Compound & Space group & Case & Theory & Ionisation energy [eV] \\
\hline
InSi$_{3}$N$_{5}$(001) surface & P2$_{1}$2$_{1}$2$_{1}$ & from the bulk band edges & ML-HSE06 & 6.66 \\